compound	space group	theory	result
BaCa<sub>3</sub>Mn<sub>16</sub>Se<sub>27</sub>O<sub>9</sub>(1-10) surface	P1, No. 1	ML-r2SCAN+U	predicted gap at face 0.20 eV
Ti<sub>3</sub>O<sub>2</sub>S<sub>4</sub>	P3m1, No. 156	ML-r2SCAN+rVV10	daylight through a 10 nm film 43.3 %
KCl	Fm-3m, No. 225	ML-r2SCAN+rVV10	volume 30.8 Å³/atom
K<sub>2</sub>Ni<sub>5</sub>H<sub>3</sub>	I4/mmm, No. 139	ML-r²SCAN	size of the spin polarisation at Fermi level 1.4 %